Estimated by a model fitted to DFT

Task: estimate the ML-estimated r²SCAN+rVV10 result for KZnF3(100) [Pm-3m] with a NbIr3(100) [Pm-3m] overlayer (remark: this method failed a lab check: work of separation).
Answer: work of separation 1.86 J/m²

Task: estimate the ML-estimated r²SCAN+rVV10 result for RbTmO2(0001) [R-3m] with a ZrH2(101) [I4/mmm] overlayer (remark: this method failed a lab check: work of separation).
Answer: work of separation 0.26 J/m²

Q: What does ML-estimated r²SCAN+rVV10 give for AlP(100) [F-43m] with an AlAs(100) [F-43m] overlayer?
A: The work of separation is 2.86 J/m².

Task: estimate the ML-estimated r²SCAN+rVV10 result for PdCoO2(01-12) [R-3m] with a LaRu2(111) [Fd-3m] overlayer.
Answer: work of separation 2.66 J/m²

Task: estimate the ML-estimated r²SCAN+rVV10 result for Cu2CdSnS4(001) [I-42m] with a Co2FeAl(100) [Fm-3m] overlayer (remark: this method failed a lab check: work of separation).
Answer: work of separation 2.38 J/m²

Task: estimate the ML-estimated r²SCAN+rVV10 result for RuO2(101) [P4_2/mnm] with a Ta2C(01-11) [P-3m1] overlayer.
Answer: work of separation 3.79 J/m²

Q: What does ML-estimated r²SCAN+rVV10 give for WP2(010) [Cmc2_1] with a ZrTe(10-11) [P-6m2] overlayer?
A: The work of separation is 2.71 J/m².

Q: What does ML-estimated r²SCAN+rVV10 give for Im-3m V(100) on P-3m1 CaMg2As2(10-11) (remark: this method failed a lab check: work of separation)?
A: The work of separation is 1.63 J/m².

Q: What does ML-estimated r²SCAN+rVV10 give for Pb(001) on B-ended ZrB2(0001) (aluminium diboride structure) (remark: this method has passed no lab check, and failed one on pairs that react)?
A: The work of separation is 2.14 J/m².

Task: estimate the ML-estimated r²SCAN+rVV10 result for MgAu(100) [Pm-3m] with a CoGe(110) [C2/m] overlayer.
Answer: work of separation 2.45 J/m²

Task: estimate the ML-estimated r²SCAN+rVV10 result for Cr(110) on top of C-terminated Ti3AlC(001) (remark: this method has passed no lab check, and failed one on pairs that react).
Answer: work of separation 3.64 J/m²

Task: estimate the ML-estimated r²SCAN+rVV10 result for Tm2O2S(01-11) [P-3m1] with a NdHg(100) [Pm-3m] overlayer (remark: this method failed a lab check: work of separation).
Answer: work of separation 2.21 J/m²

Task: estimate the ML-estimated r²SCAN+rVV10 result for Zr2Si(101) [I4/mcm] with a Pt(110) [Fm-3m] overlayer.
Answer: work of separation 5.74 J/m²

Task: estimate the ML-estimated r²SCAN+rVV10 result for Co2MnAl(110) [Fm-3m] with a ScNi2(110) [Fd-3m] overlayer.
Answer: work of separation 4.04 J/m²

Q: What does ML-estimated r²SCAN+rVV10 give for Cmcm ZrSi2(010) on P2/c InTaO4(110) (remark: this method failed a lab check: work of separation)?
A: The work of separation is 2.44 J/m².

Task: estimate the ML-estimated r²SCAN+rVV10 result for Rb2PtCl6(110) [Fm-3m] with a Sr3GeO(100) [Pnma] overlayer.
Answer: work of separation 1.57 J/m²

Task: estimate the ML-estimated r²SCAN+rVV10 result for Pnma Sb2Se3(100) on Pnma LaScO3(100).
Answer: work of separation 0.59 J/m²

Task: estimate the ML-estimated r²SCAN+rVV10 result for Fm-3m Pt(110) on R-3m RbLuSe2(11-20) (remark: this method failed a lab check: work of separation).
Answer: work of separation 1.73 J/m²

Q: What does ML-estimated r²SCAN+rVV10 give for GaN(100) [F-43m] with a BaAgP(10-10) [P6_3/mmc] overlayer?
A: The work of separation is 2.32 J/m².

Task: estimate the ML-estimated r²SCAN+rVV10 result for Fm-3m PbS(100) on F-43m GaN(110).
Answer: work of separation 0.8 J/m²

Q: What does ML-estimated r²SCAN+rVV10 give for R-3c IrF3(01-12) on F-43m BN(110)?
A: The work of separation is 1.09 J/m².

Task: estimate the ML-estimated r²SCAN+rVV10 result for CuAlSe2(110) [I-42d] with a ScAl3(110) [Pm-3m] overlayer (remark: this method failed a lab check: work of separation).
Answer: work of separation 1.62 J/m²

Task: estimate the ML-estimated r²SCAN+rVV10 result for TiGa3(112) [I4/mmm] with a Hf(0001) [P6_3/mmc] overlayer.
Answer: work of separation 3.55 J/m²

Q: What does ML-estimated r²SCAN+rVV10 give for TeO3(11-20) [R-3c] with a MgO(100) [Fm-3m] overlayer?
A: The work of separation is 1.16 J/m².

Q: What does ML-estimated r²SCAN+rVV10 give for P6/mmm NbAu2(11-20) on Pnma ZrPtGe(001)?
A: The work of separation is 3.29 J/m².

Q: What does ML-estimated r²SCAN+rVV10 give for Li(110) on top of WB(112) (remark: this method has passed no lab check, and failed one on pairs that react)?
A: The work of separation is 2.4 J/m².

Task: estimate the ML-estimated r²SCAN+rVV10 result for SrCuAs(11-20) [P6_3/mmc] with a Cu(111) [Fm-3m] overlayer (remark: this method failed a lab check: work of separation).
Answer: work of separation 1.89 J/m²

Task: estimate the ML-estimated r²SCAN+rVV10 result for InGaO3(11-20) [P6_3/mmc] with a ZnGa2Te4(001) [I-4] overlayer.
Answer: work of separation 1.28 J/m²

Q: What does ML-estimated r²SCAN+rVV10 give for FeAl3Si2(100) [Pbcn] with a MoB(001) [I4_1/amd] overlayer?
A: The work of separation is 3.1 J/m².

Q: What does ML-estimated r²SCAN+rVV10 give for Ta2Si(112) [I4/mcm] with an AuSn(0001) [P6_3/mmc] overlayer?
A: The work of separation is 3.29 J/m².

Q: What does ML-estimated r²SCAN+rVV10 give for ZrB12(100) [Fm-3m] with a HfSiS(001) [P4/nmm] overlayer?
A: The work of separation is 0.77 J/m².

Task: estimate the ML-estimated r²SCAN+rVV10 result for AlNbO4(001) [C2/m] with a MoC(10-10) [P-6m2] overlayer (remark: this method failed a lab check: work of separation).
Answer: work of separation 0.77 J/m²